Estimated by a model fitted to DFT

We ran ML-predicted HSE06 on the nearest-neighbour pair of one Al atom in place of a host Si atom and interstitial Li in α-quartz SiO2 and found that its charge-conserving binding energy for Al_Si(0) + Li_i(+1) → Al_Si–Li_i(+1) is 0.27 eV.